Estimates, from a fitted model

Columns: ML-estimated energy gap [electronvolts]; ML-estimated Debye temperature [kelvins]; ML-estimated volume per atom [Å³/atom]; ML-estimated total thermal conductivity [W m⁻¹ K⁻¹]; ML-estimated melting point [K]
Sc1.2Bi0.8O3 2.9 398 13.6 2.45 1780
Zn0.87Mn0.13O 3.3 408 12.1 10.0 1838
F0.4I0.6 1.9 125 30 0.86 356
PRbSe2 2.0 146 31 1.05 715
In0.9Y0.1PO4 5.0 460 12.3 4.18 1631
BBaF2FeO3 2.7 384 12.6 3.86 1236
GeSe3Tl2 1.4 126 29 0.407 734
C3N 2.8 520 11.2 36.4 1065
Pb0.1Fe0.9In2O4 2.2 399 12.7 5.4 1890
AlCrMgMn3Te7 0.77 194 27 1.16 1194
Ce0.08La0.92ErO3 (Pnma) 4.7 402 15.1 2.10 2488
FeSSi 0.56 658 13.4 13.4 1434
V0.8Yb0.2Cl3 2.3 187 24 1.26 714
Ge2Te3 1.0 149 31 3.29 686
GePb1.94Eu0.06S4 (P21/c, #14) 2.0 180 25 0.69 1010
KCaZn2B2O6F 4.5 408 12.6 2.25 1410
Pb0.91Ag0.09Se 0.37 160 28 0.62 1145
Ca0.5Mg0.5F2 11.4 483 12.4 5.00 1347
Bi2Cd3Cl8S2 3.1 174 25 0.54 776
In0.6Si0.4Te 0.71 160 31 0.74 815
MgO6SSr2 6.1 543 11.6 3.39 1712
O18Rb3Sb5Zr2 3.9 398 15.5 1.95 1687
PRhTe 0.74 390 18.2 13.5 1573
NaBr0.92Cl0.08H4O2 5.7 267 13.0 1.52 542
Al(CuSe)3 1.7 247 19.4 1.19 1258
BaC2O2Sb2 2.1 184 21 1.99 982
Ge4Rb10S17Zn4 3.3 200 28 0.96 1092
Tl0.85Ag0.15AsSe2 1.3 155 27 0.433 704
AsLiNa2 1.3 338 22 2.38 1049
KP2 1.8 244 27 1.59 868
Ca2N6SrZn6 1.8 512 12.9 5.2 1613
AgLaSSe2Sr 2.3 235 26 0.99 1521